Estimated by a model fitted to DFT

tetragonal Hf2Si(101) on top of tetragonal Ni2B(101) was studied in surrogate r2SCAN+rVV10, where its ideal work of separation equals 4.58 J m-2. I41/amd Sn(101) on R-3m RbLaO2(10-14) was studied in surrogate r2SCAN+rVV10 (remark: this method failed a lab check: work of separation), where its ideal work of separation equals 0.6 J m-2. cubic VN(100) on top of rhombohedral GeSb2Te4(0001) was studied in surrogate r2SCAN+rVV10 (remark: this method failed a lab check: work of separation), where its ideal work of separation equals 0.58 J m-2. Within surrogate r2SCAN+rVV10, rhombohedral Sb(0001) on top of tetragonal PdHg(110) is found to have an ideal work of separation of 1.08 J m-2. Within surrogate r2SCAN+rVV10, rhombohedral ZnTiO3(0001) on top of rhombohedral SmSI(0001) is found to have an ideal work of separation of 0.29 J m-2. Within surrogate r2SCAN+rVV10, Al(111) bonded to TaN-terminated Ta2N(−12−11) (remark: this method has passed no lab check, and failed one on pairs that react) is found to have an ideal work of separation of 3.03 J m-2. Within surrogate r2SCAN+rVV10, orthorhombic FeAl6(001) on top of body-centered tetragonal In(110) is found to have an ideal work of separation of 1.65 J m-2. monoclinic Ir4Si5(001) on top of hcp Lu(0001) was studied in surrogate r2SCAN+rVV10, where its ideal work of separation equals 4.23 J m-2. orthorhombic Ru5Si3(010) on top of B2 TiTc(100) was studied in surrogate r2SCAN+rVV10, where its ideal work of separation equals 5.14 J m-2. Within surrogate r2SCAN+rVV10, orthorhombic Ag3AsS4(110) on top of monoclinic ZnSiO3(110) is found to have an ideal work of separation of 0.37 J m-2. Within surrogate r2SCAN+rVV10, L12 ScRh3(110) on top of L10 MnPt(001) is found to have an ideal work of separation of 4.82 J m-2. Ga(010) bonded to MgTiO3(10−14) was studied in surrogate r2SCAN+rVV10 (remark: this method failed a lab check: a work of adhesion's change between two substrates), where its ideal work of separation equals 0.63 J m-2. tetragonal CuMnAs(100) on top of tetragonal Bi2O2Se(101) was studied in surrogate r2SCAN+rVV10 (remark: this method failed a lab check: work of separation), where its ideal work of separation equals 1.12 J m-2. hexagonal Pt2B(0001) on top of rhombohedral Ti5Al2C3(0001) was studied in surrogate r2SCAN+rVV10, where its ideal work of separation equals 5.95 J m-2. tetragonal MnIr(110) on top of hexagonal Be(10-10) was studied in surrogate r2SCAN+rVV10, where its ideal work of separation equals 4.37 J m-2. cubic Co2MnSi(110) on top of orthorhombic CaZrO3(001) was studied in surrogate r2SCAN+rVV10 (remark: this method failed a lab check: work of separation), where its ideal work of separation equals 1.52 J m-2. Within surrogate r2SCAN+rVV10, cubic NbRuSb(110) on top of rhombohedral RbIO3(11-20) is found to have an ideal work of separation of 2.47 J m-2. Within surrogate r2SCAN+rVV10, rhombohedral CdCN2(01-12) on top of rhombohedral InF3(01-12) is found to have an ideal work of separation of 0.78 J m-2. Within surrogate r2SCAN+rVV10, Mo(110) bonded to PdSi(111) (remark: this method has passed no lab check, and failed one on pairs that react) is found to have an ideal work of separation of 3.96 J m-2. Within surrogate r2SCAN+rVV10, hexagonal Ru(0001) on top of rutile CoF2(101) (remark: this method failed a lab check: work of separation) is found to have an ideal work of separation of 1.27 J m-2. tetragonal Ir3Si(001) on top of scheelite-type CaZnF4(001) was studied in surrogate r2SCAN+rVV10 (remark: this method failed a lab check: work of separation), where its ideal work of separation equals 0.68 J m-2. P63/mmc Re(10-11) on Pm-3n W(110) was studied in surrogate r2SCAN+rVV10, where its ideal work of separation equals 6.01 J m-2. Within surrogate r2SCAN+rVV10, cubic BaSnO3(110) on top of rhombohedral Ba3W2O9(01-12) is found to have an ideal work of separation of 1.12 J m-2. Within surrogate r2SCAN+rVV10, rhombohedral PtTe(0001) on top of cubic PbTe(111) (remark: this method failed a lab check: work of separation) is found to have an ideal work of separation of 0.4 J m-2.